Machine-learning estimates, not calculations

formula, space group, case, functional, remark, result
2H-tungsten(IV) selenide, P6₃/mmc, tungsten vacancy next to tungsten-site zirconium, ML-estimated DFT-HSE06, -, binding energy (positive if they attract) (Zr_W(-1) + v_W(-1) → Zr_W–v_W(-2)) 0.89 eV
4H-carborundum, -, interstitial hydrogen atom next to an interstitial chromium atom, estimated DFT-HSE06, -, binding energy (positive if they attract) (Fermi level at mid-gap) 1.29 eV
zinc-blende indium(III) phosphide, -, interstitial cobalt atom next to phosphorus-site gallium, surrogate DFT-HSE06, shallow levels aren't counted, transition level above valence band (+3/+2) 0.1 eV
quartz (silicon dioxide), P3₂21, silicon-site gallium next to silicon-site beryllium, ML-DFT-HSE06, -, binding energy (positive if they attract) (between neutral defects) 1.52 eV
zirconium oxide, P4₂/nmc, "diffusion of interstitial magnesium, tetragonal, q=+2", ML-estimated DFT-HSE06, -, migration barrier 2.04 eV
magnesia, Fm-3m, "magnesium-vacancy-assisted migration of magnesium-site rhenium, rock-salt, q=-2", surrogate DFT-HSE06, -, migration barrier 2.69 eV
ceria (cerium(IV) oxide), -, cerium-site tin next to oxygen-site carbon, surrogate DFT-HSE06, shallow levels aren't counted, transition level below conduction band (+4/+2) 1.3 eV
zinc-blende ZnSe, F-43m, zinc-site yttrium next to zinc-site hafnium, estimated DFT-HSE06, -, binding energy (positive if they attract) (Hf_Zn(0) + Y_Zn(+1) → Hf_Zn–Y_Zn(+1)) 0.2 eV